Q: What does ML-r2SCAN+rVV10 give for orthorhombic Ca4Al2Te15 [Cccm]?
A: The centroid of the phonon DOS is 120 1/cm.

Task: estimate the ML-r2SCAN+rVV10 result for orthorhombic GaTeI [Pnnm].
Answer: centroid of the phonon DOS 116 1/cm

Task: estimate the ML-r²SCAN result for Zn6InO8 [Pnma].
Answer: centroid of the phonon DOS 305 1/cm

Q: What does ML-r²SCAN give for Mg2Si3Ni4Pt6O24 [R-3m]?
A: The centroid of the phonon DOS is 432 1/cm.

Task: estimate the ML-r2SCAN+rVV10 result for K2ZnGeS4 [Fddd].
Answer: centroid of the phonon DOS 186 1/cm

Task: estimate the ML-r²SCAN result for hexagonal CaAs2O6 [P6_3/mcm].
Answer: centroid of the phonon DOS 437 1/cm

Task: estimate the ML-r²SCAN result for orthorhombic MgPtAlTe4 [Cmmm].
Answer: centroid of the phonon DOS 140 1/cm

Task: estimate the ML-r2SCAN+rVV10 result for CsRbHBr3 [Cmcm].
Answer: centroid of the phonon DOS 171 1/cm

Task: estimate the ML-r²SCAN result for tetragonal SrAl3 [I4/mmm].
Answer: centroid of the phonon DOS 188 1/cm

Q: What does ML-r2SCAN+rVV10 give for triclinic Sr2Hg3S [P1]?
A: The centroid of the phonon DOS is 93 1/cm.

Q: What does ML-r2SCAN+rVV10 give for rhombohedral RaIn3SbTe6 [R-3]?
A: The centroid of the phonon DOS is 89 1/cm.

Task: estimate the ML-r2SCAN+rVV10 result for KYSiSe4 [P21].
Answer: centroid of the phonon DOS 165 1/cm